According to ML-r2SCAN, Ti3Fe3Co2Ni3Ir [Cmce, no. 64] has an absorptive part of the interband relative permittivity at 1.25 eV of 36.0.